Predictions of a model fitted to DFT

ML-HSE06 with spin–orbit coupling run on Ge1−xSnx (x = 0.03125)/GaAs1−xPx (x = 0.25) heterostructure on a (110) Ge substrate (remark: this method failed a lab check) finished: electron barrier from the first layer into the second = 0.15 eV
ML-r2SCAN+rVV10 run on (001)-oriented C30H28Fe2N6O10 surface (space group P-1), from the bulk band edges finished: ionization potential = 4.85 eV
ML-r2SCAN+rVV10 run on TiN(001) on BaO(001) (rock salt structure) (remark: this method failed a lab check) finished: work of separation = 0.73 J/m²
ML-r2SCAN on a learned potential's paths run on Na3Sc2TiS6 (space group C2/m), S diffusion via vacancies, ion charge: -2, path: the easiest finished: migration barrier = 1.43 eV
ML-r2SCAN+rVV10 run on a-(SiO2)0.59(In2O3)0.205(ZrO2)0.205 (remark: a learned potential made the glass) finished: Young's modulus = 86 GPa
ML-r2SCAN+rVV10 run on a-Ag14Ga9Si23Se54 (remark: a learned potential made the glass) finished: formation energy = -0.29 eV/atom
ML-r²SCAN run on PbTeF6 (space group R-3) finished: hole mass = 1.63 m_e
ML-r²SCAN run on Pd (space group Fm-3m), dilute Al solute finished: heat of solution from its element = -2.68 eV
ML-r2SCAN with HSE06 band edges run on BaNiO3 (space group P63/mmc), H interstitial, at the chemical potential limit most favorable to the defect (remark: further charges may be stable) finished: formation energy with Fermi level in mid gap = 0.26 eV
ML-r²SCAN run on ZnMn2S3 (space group Cmc21) finished: hole mass = 2.27 m_e
ML-r2SCAN+rVV10 run on amorphous Ti48Al35Te17 oxide (remark: a learned potential made the glass) finished: density = 4.03 g/cm³
ML-HSE06 with spin–orbit coupling run on GaAs/Si1−xGex (x = 0.84375) heterostructure on a (001) Si0.46875Ge0.53125 substrate (remark: this method failed a lab check) finished: hole barrier from the first layer into the second = -0.41 eV
ML-r²SCAN run on a-(SiO2)0.475(TiO2)0.42(La2O3)0.072(Al2O3)0.033 (remark: a learned potential made the glass) finished: estimated gap with tail states = 3.20 eV
ML-r2SCAN+rVV10 run on K4AlSe3 (space group C2/m) finished: hole mass = 3.6 m_e
ML-r²SCAN run on Na2SnF6 (space group P42/mnm) finished: mean electron effective mass = 0.72 electron masses
ML-r2SCAN+rVV10 run on amorphous Al72Mo28 oxide (remark: a learned potential made the glass) finished: formation energy = -2.88 eV/atom
an ML model of a dielectric-dependent hybrid with spin–orbit coupling run on β-Al0.25In0.25Ga1.5O3/β-AlInxGa1−xO3 (x = 0.25) heterostructure on a (001) β-Al0.5Ga1.5O3 substrate (remark: this method failed a lab check) finished: electron barrier from the first layer into the second = 0.54 eV
ML-r2SCAN+rVV10 run on (01-12)-oriented Sn2Pb(TeO3)3 surface (space group P3) finished: surface energy = 0.43 J/m²
ML-r2SCAN+rVV10 run on AcSc6CuBi4 (space group R-3) finished: formation energy = -0.66 eV per atom
ML-r2SCAN with HSE06 band edges run on ZrNi on InP(110) (remark: this method failed a lab check) finished: electron barrier = 0.27 eV
ML-r2SCAN+rVV10 run on amorphous Hf46B43Co11 oxide (remark: a learned potential made the glass) finished: density = 6.33 g/cm³
ML-r2SCAN+rVV10 with HSE06 band edges run on Sr2MgBiSb (space group Cmc21), Nd-on-Sr substitution (remark: further charges may be stable; 4f levels left out) finished: transition level above valence band (+1/0) = 1.17 eV
ML-r²SCAN run on Fe (space group Im-3m), dilute Te dopant finished: heat of solution from its element = 1.41 eV
ML-r²SCAN run on LiY2Si2 (space group C2/m) finished: bulk modulus = 73 GPa
ML-r²SCAN run on KCo5S8 (space group C2/m) finished: hole mass = 1.51 m_e
ML-r2SCAN+rVV10 run on t-HfO2(101) deposited on LaBi(100) (remark: this method failed a lab check) finished: work of separation = 0.94 J/m²
ML-r2SCAN+rVV10 with HSE06 band edges run on 1L-MoSSe (Se side down) on a TaN(100) electrode (remark: this method failed a lab check) finished: electron barrier = 0.45 eV
ML-HSE06 run on BaCaAs2O7 (space group P-1) finished: estimated band gap = 5.71 eV
ML-r2SCAN, from the Fermi surface run on Ba2C (space group P4/mmm) finished: mean plasma frequency = 2.50 eV
ML-r²SCAN run on Al10GaBiRh12 (space group Cmmm) finished: plasma frequency = 4.06 eV
ML-HSE06 run on amorphous Ga87Ti13 oxide (remark: a learned potential made the glass) finished: estimated gap with tail states = 4.22 eV
ML-r²SCAN run on amorphous Co67Ti14Cu10Ta9 alloy (remark: a learned potential made the glass) finished: density = 9.36 g/cm³